Machine-learning estimates, not calculations

compound & symmetry & case & theory & remark & charge-state transition level (2+/4+) referenced to the VBM [eV] \\
\hline
monoclinic hafnia & P2$_{1}$/c & S substitutional on O complexed with C in an interstitial position & estimated DFT-HSE06 & shallow levels aren't counted & 2.86 \\